Formula & Symmetry & Theory & Reflectivity (550 nm) [%] \\
\hline
Ba2Co7Ni4Pt4 & P-4m2 & ML-r2SCAN meta-GGA & 58.2 \\